Machine-learning estimates (not calculations).

- Mn12Fe15Ni3Mo2Ru4 [R3m, no. 160]: ML-r2SCAN meta-GGA plasma frequency ω_p 2.17 eV
- Ba4Sb2O9 [P6_3/m, no. 176], neutral V_O, O-rich: ML-r2SCAN meta-GGA E_form 3.51 eV
- PdSe2 monolayer in contact with Ir (111): ML-r²SCAN+rVV10 with HSE06 band edges (remark: this method failed a lab check) barrier height Φ_Bn 1.06 eV
- amorphous Ti42Hf38Al20 oxide: ML-r²SCAN+rVV10 (remark: a learned potential made the glass) E_form -3.46 eV/atom
- AlSr–amorphous HfO2 interface, with 4.5 interfacial O atoms per nm²: ML-r2SCAN meta-GGA (remark: a learned potential made the glass; this method failed a lab check) effective work function (EWF) 3.32 eV
- amorphous phosphorus-selenium (17 at.% P and 83 at.% Se): ML-r²SCAN with HSE06's shift (remark: a learned potential made the glass; this method failed a lab check) predicted Tauc gap 1.51 eV
- YGa2CuGe8 [R-3m, no. 166], interchange of one Cu atom and one Ge atom, charge: 0: ML-r2SCAN meta-GGA energy cost of swapping two nearby atoms 1.12 eV
- Ba3InP3 [Pnma], neutral P vacancy, P-rich: ML-r2SCAN meta-GGA E_form 2.22 eV